Estimates from a network trained on simulations for real and hypothetical materials:

ML-HSE06 + spin-orbit coupling run on In0.8125Ga0.1875P/CdS0.8125Se0.0625Te0.125 on InP(001) (remark: this method failed a lab check) finished: hole barrier from In0.8125Ga0.1875P into CdS0.8125Se0.0625Te0.125 = 0.44 eV
an ML model of a dielectric-dependent hybrid + spin-orbit coupling run on interface of β-Al0.5In0.5GaO3 with β-(Al0.625Ga0.375)2O3, coherently strained to (001)-oriented β-AlGaO3 (remark: this method failed a lab check) finished: hole barrier from β-Al0.5In0.5GaO3 into β-Al1.25Ga0.75O3 = 0.56 eV